Surrogate-model predictions

Calculations on Cmcm Hf3AlN(010) on P63/mmc ScAl3C3(0001) with ML-estimated r²SCAN+rVV10 (remark: this method failed a lab check: work of separation) yield an interfacial work of separation of 2.35 J/m^2.